Machine-learning estimates, not calculations

crystal	theory	remark	work of separation [J/m²]
film of Sn (100) on CrB-structured NbB (111)	estimated r2SCAN+rVV10	this method has passed no lab check, and failed one on pairs that react	2.38
orthorhombic Ru$_2$Si (010)/cubic HfB$_{12}$ (110) junction	estimated r2SCAN+rVV10	-	4.89
cubic Cs$_2$GeF$_6$ (110)/tetragonal AgGaSe$_2$ (101) junction	estimated r2SCAN+rVV10	-	0.22
Pm-3m YB6(110) on I4/mmm HfH2(112)	estimated r2SCAN+rVV10	-	2.81